Surrogate-model predictions

{"compound": "α-gallium nitride", "system": "vacancy–N defect pair (V_Ga–N_i)", "method": "ML-hybrid DFT (HSE06)", "association energy (neutral pair from neutral constituents, isolated defects minus complex) [eV]": 4.8}
{"compound": "rhombohedral lanthanum aluminate", "space_group": "R-3c", "system": "B–Zr defect pair (B_La–Zr_La)", "method": "ML-hybrid DFT (HSE06)", "association energy ((B_La–Zr_La)^{2+} from B_La^{+} + Zr_La^{+}, isolated defects minus complex) [eV]": 0.32}
{"compound": "polar orthorhombic hafnium oxide", "space_group": "Pca2_1", "system": "Br–Mg defect pair (Br_O–Mg_Hf)", "method": "ML-estimated hybrid DFT (HSE06)", "association energy (neutral pair from neutral constituents, isolated defects minus complex) [eV]": 5.74}
{"compound": "quartz (silica)", "space_group": "P3_221", "system": "Nb–O defect pair (Nb_Si–O_i)", "method": "estimated hybrid DFT (HSE06)", "association energy ((Nb_Si–O_i)^{2-} from Nb_Si^{0} + O_i^{2-}, isolated defects minus complex) [eV]": 1.19}
{"compound": "hafnon (hafnium silicate)", "system": "Sn–vacancy defect pair (Sn_Hf–V_Hf)", "method": "estimated hybrid DFT (HSE06)", "association energy ((Sn_Hf–V_Hf)^{2+} from Sn_Hf^{0} + V_Hf^{2+}, isolated defects minus complex) [eV]": -0.38}
{"compound": "wurtzite zinc oxide", "system": "Mg–Re defect pair (Mg_Zn–Re_Zn)", "method": "ML-estimated hybrid DFT (HSE06)", "association energy ((Mg_Zn–Re_Zn)^{+} from Mg_Zn^{0} + Re_Zn^{+}, isolated defects minus complex) [eV]": 0.01}
{"compound": "β-gallium oxide", "system": "vacancy–Cr defect pair (V_O–Cr_i)", "method": "estimated hybrid DFT (HSE06)", "association energy ((V_O–Cr_i)^{0} from V_O^{0} + Cr_i^{0}, isolated defects minus complex) [eV]": 0.75}
{"compound": "rutile tin dioxide", "system": "Ca–Cl defect pair (Ca_Sn–Cl_O)", "method": "ML-predicted hybrid DFT (HSE06)", "association energy (neutral pair from neutral constituents, isolated defects minus complex) [eV]": 3.37}
{"compound": "wurtzite aluminum nitride", "space_group": "P6_3mc", "system": "Te–Zn defect pair (Te_N–Zn_Al)", "method": "estimated hybrid DFT (HSE06)", "association energy (Fermi energy at mid-gap, isolated defects minus complex) [eV]": 1.17}
{"compound": "4H-silicon carbide", "space_group": "P6_3mc", "system": "Mg–F defect pair (Mg_Si–F_i)", "method": "ML-estimated hybrid DFT (HSE06)", "association energy (neutral pair from neutral constituents, isolated defects minus complex) [eV]": 3.21}
{"compound": "disilicon dinitride oxide", "space_group": "Cmc2_1", "system": "Sr–F defect pair (Sr_Si–F_i)", "method": "ML-estimated hybrid DFT (HSE06)", "association energy ((Sr_Si–F_i)^{+} from Sr_Si^{+} + F_i^{0}, isolated defects minus complex) [eV]": 2.5}
{"compound": "hexagonal La2O3", "space_group": "P-3m1", "system": "P on O's site next to Sn on La's site", "method": "surrogate hybrid DFT (HSE06)", "association energy (Fermi energy at mid-gap, isolated defects minus complex) [eV]": 1.56}